Neural-network predictions for real and hypothetical materials (not first-principles results).

ML-r²SCAN+rVV10 with HSE06 band edges predicts that Au(001) on top of fluorite-type ThO2(110) has a Schottky barrier height for electrons of 4.01 eV.
ML-r²SCAN+rVV10 with HSE06 band edges predicts that Pb(111) on top of lithium niobate-type LiNbO3(11−20) has a Schottky barrier height for electrons of 0.63 eV.
ML-r²SCAN+rVV10 with HSE06 band edges predicts that Au(111) on Mg-ended KMgF3(001) (cubic perovskite structure) has a Schottky barrier height for electrons of 5.48 eV.
ML-r²SCAN+rVV10 with HSE06 band edges predicts that Sn(100) on top of monoclinic tungsten trioxide-type WO3(−101) has a Schottky barrier height for electrons of 0.00 eV.
ML-r²SCAN+rVV10 with HSE06 band edges predicts that Mg(0001) on top of rock salt-type NaF(001) has a Schottky barrier height for electrons of 2.52 eV.
ML-r²SCAN+rVV10 with HSE06 band edges predicts that Zr(0001) on top of rock salt-type LiCl(110) has a Schottky barrier height for electrons of 2.63 eV.
ML-r²SCAN+rVV10 with HSE06 band edges predicts that Co(0001) on BaO-ended BaTiO3(001) (cubic perovskite structure) has a Schottky barrier height for electrons of 1.38 eV.
ML-r²SCAN+rVV10 with HSE06 band edges gives Au(111) on top of monoclinic tungsten trioxide-type WO3(−101) a Schottky barrier height for electrons of 0.15 eV.
ML-r²SCAN+rVV10 with HSE06 band edges gives RuAl(110) on SrSnO3(001) (orthorhombic perovskite structure) a Schottky barrier height for electrons of 0.13 eV.
ML-r²SCAN+rVV10 with HSE06 band edges gives CuZn(110) on Ca-ended CaZrO3(010) (orthorhombic perovskite structure) a Schottky barrier height for electrons of 2.11 eV.
ML-r²SCAN+rVV10 with HSE06 band edges gives CuPd(110) on top of wolframite-type InTaO4(−111) a Schottky barrier height for electrons of 2.33 eV.
ML-r²SCAN+rVV10 with HSE06 band edges gives Ni(001) on MgO(001) (rock salt structure) a Schottky barrier height for electrons of 3.38 eV.
ML-r²SCAN+rVV10 with HSE06 band edges gives Ir(001) on top of berlinite-type GaPO4(01−12) a Schottky barrier height for electrons of 2.81 eV.
ML-r²SCAN+rVV10 with HSE06 band edges predicts that Os(0001) on top of rutile-type MgF2(100) has a Schottky barrier height for electrons of 3.25 eV.
ML-r²SCAN+rVV10 with HSE06 band edges gives Ir(111) on top of matlockite-type LaOBr(001) a Schottky barrier height for electrons of 2.14 eV.
ML-r²SCAN+rVV10 with HSE06 band edges predicts that Sn(100) on BeAl2O4(101) (olivine structure) has a Schottky barrier height for electrons of 4.57 eV.
ML-r²SCAN+rVV10 with HSE06 band edges predicts that Pt(111) on top of rock salt-type NaCl(110) has a Schottky barrier height for electrons of 3.46 eV.
ML-r²SCAN+rVV10 with HSE06 band edges gives Cr(110) on top of Ga2O3(010) (β-gallia type) a Schottky barrier height for electrons of 0.50 eV.
ML-r²SCAN+rVV10 with HSE06 band edges gives La(111) on KCl(001) (rock salt structure) a Schottky barrier height for electrons of 1.37 eV.
ML-r²SCAN+rVV10 with HSE06 band edges gives Ni(001) on top of rock salt-type KBr(110) a Schottky barrier height for electrons of 1.86 eV.
ML-r²SCAN+rVV10 with HSE06 band edges predicts that Cu(001) on top of matlockite-type LaOCl(001) has a Schottky barrier height for electrons of 1.57 eV.
ML-r²SCAN+rVV10 with HSE06 band edges gives Ag(111) on top of sinoite-type Si2N2O(010) a Schottky barrier height for electrons of 4.32 eV.
ML-r²SCAN+rVV10 with HSE06 band edges gives RuAl(110) on top of Sr-terminated orthorhombic perovskite-type SrZrO3(010) a Schottky barrier height for electrons of 1.83 eV.
ML-r²SCAN+rVV10 with HSE06 band edges gives Ir(001) on top of monoclinic tungsten trioxide-type WO3(001) a Schottky barrier height for electrons of 0.27 eV.